Task: estimate the ML-r2SCAN result for RaCa2(PO4)2 (R-3).
Answer: single-crystal elastic constant C44 36.9 GPa

Task: estimate the ML-r2SCAN+rVV10 result for the lanthanum indium bromide La4In4Br5 (C2/m).
Answer: single-crystal elastic constant C44 17.4 GPa